Estimated by a model fitted to DFT

ML-r²SCAN+rVV10 predicts that Fd-3m MgCu2(111) on Pm-3n Nb3Te(111) has a work of separation of 3.17 J m-2. ML-r²SCAN+rVV10 gives orthorhombic ScGe₂(010) on monoclinic Ni₃Sn₄(001) a work of separation of 2.06 J m-2. ML-r²SCAN+rVV10 gives the Al₃Sc(111)–YB-terminated YB₂(112̄1) interface (remark: this method has passed no lab check, and failed one on pairs that react) a work of separation of 2.52 J m-2. ML-r²SCAN+rVV10 predicts that B32 LiGa(110) on orthorhombic Ni₂Si(001) has a work of separation of 2.57 J m-2.